Estimated by a model fitted to DFT

| Crystal | Theory | Remark | Work of separation [J m-2] |
|---|---|---|---|
| Pm3̄m NdCd(110)/P6₃/mmc titanium(101̄1) junction | ML-r2SCAN+rVV10 | - | 2.8 |
| F-43m HoNiSb(110) on F-43m GaSb(110) | ML-r2SCAN+rVV10 | - | 1.85 |
| Fd3̄m ZrMo₂(111)/P6₃/mmc Zr₃Al₃C₅(0001) junction | ML-r2SCAN+rVV10 | - | 3.19 |
| I4/mmm WSi2(001) on Pm-3m YB6(110) | ML-r2SCAN+rVV10 | - | 3.03 |
| Pm3̄m NdCd(111)/P4/mmm CoPt(101) junction | ML-r2SCAN+rVV10 | - | 3.41 |
| Im3̄m sodium(110)/Pm3̄m TmAu(111) junction | ML-r2SCAN+rVV10 | - | 1.11 |
| titanium nitride (001)/yttrium orthoaluminate (001) stack | ML-r2SCAN+rVV10 | this method failed a lab check: a work of adhesion's change between two substrates | 1.49 |
| silver(001)/osmium dioxide (101) stack | ML-r2SCAN+rVV10 | this method has passed no lab check, and failed one on pairs that react | 1.44 |
| I4/mmm ZrH2(101) on I-42d SiO2(001) | ML-r2SCAN+rVV10 | this method failed a lab check: work of separation | 1.84 |
| Pnna GeAsSe(001)/P4₁2₁2 silica(001) junction | ML-r2SCAN+rVV10 | - | 0.22 |
| P6₃/mcm Hf₅Si₃(0001)/Cmcm barium zinc oxysulfide (011) junction | ML-r2SCAN+rVV10 | this method failed a lab check: work of separation | 1.99 |
| P6/mmm hafnium diboride (101̄1)/Pm3̄m ZrRu(100) junction | ML-r2SCAN+rVV10 | - | 4.59 |
| Fm3̄m indium monotelluride (100)/Pnma barium chloride (100) junction | ML-r2SCAN+rVV10 | this method failed a lab check: work of separation | 0.26 |
| Pm3̄m HfRu(110)/R3m rubidium iodate (112̄0) junction | ML-r2SCAN+rVV10 | this method failed a lab check: work of separation | 5.21 |
| Pm-3m LaSn3(110) on Pbam Y4C5(010) | ML-r2SCAN+rVV10 | - | 1.94 |
| Pd(111) on Mo-ended MoB2(0001) (rhombohedral MoB2 structure) | ML-r2SCAN+rVV10 | this method has passed no lab check, and failed one on pairs that react | 4.67 |